* MgPd on InAs(001): ML-r2SCAN with HSE06 band edges (remark: this method failed a lab check) electron barrier -0.47 eV